Estimated by a model fitted to DFT

compound	theory	remark	work of separation [J/m^2]
tetragonal Hf5Te4(110) covered by tetragonal Zr5Te4(110)	ML-predicted r2SCAN+rVV10	-	1.45
Pm-3m LaPb3(100) on Fm-3m Li2Te(110)	ML-predicted r2SCAN+rVV10	this method failed a lab check: work of separation	0.55
cubic CaTe(100) covered by tetragonal Y2Ge2O7(001)	ML-predicted r2SCAN+rVV10	-	0.77
cubic PdCu3(100) covered by tetragonal TiAl3(001)	ML-predicted r2SCAN+rVV10	-	4.68